# Predictions of a model fitted to DFT (not calculations)

Task: estimate the ML-r²SCAN+U result for Sn2O(SO4) [#114].
Answer: bulk modulus B_0 23 GPa

Task: estimate the ML-r²SCAN result for FrY8Al4GeS4 [P2].
Answer: bulk modulus B_0 60 GPa

Q: What does ML-r²SCAN give for Y7GaCoNiAg2 [#25]?
A: The bulk modulus B_0 is 62 GPa.

Q: What does ML-r²SCAN give for Hf2ZrAl9 [#166]?
A: The bulk modulus B_0 is 113 GPa.

Q: What does ML-r²SCAN give for BaSn4Ru [#65]?
A: The bulk modulus B_0 is 59 GPa.

Task: estimate the ML-r²SCAN+rVV10 result for AuAl2TiS5 [#47].
Answer: bulk modulus B_0 77 GPa

Task: estimate the ML-r²SCAN result for Ga2MoO5 [#58].
Answer: bulk modulus B_0 165 GPa

Q: What does ML-r²SCAN give for CdB2C2 [Pm]?
A: The bulk modulus B_0 is 131 GPa.

Task: estimate the ML-r²SCAN result for Ca2PdGa [P21/m].
Answer: bulk modulus B_0 44 GPa

Task: estimate the ML-r²SCAN result for CaIr2In7 [#139].
Answer: bulk modulus B_0 79 GPa

Q: What does ML-r²SCAN give for Zr2TiAu [#40]?
A: The bulk modulus B_0 is 126 GPa.

Q: What does ML-r²SCAN give for MgRh2B2 [#139]?
A: The bulk modulus B_0 is 184 GPa.

Task: estimate the ML-r²SCAN result for Nb4Mo5 [#12].
Answer: bulk modulus B_0 230 GPa

Q: What does ML-r²SCAN give for Mg4Ca2Ta2O11 [#8]?
A: The bulk modulus B_0 is 137 GPa.

Task: estimate the ML-r²SCAN result for TiRuGe [#46].
Answer: bulk modulus B_0 202 GPa

Task: estimate the ML-r²SCAN result for Sr2MnAlFe2Ge3 [#216].
Answer: bulk modulus B_0 60 GPa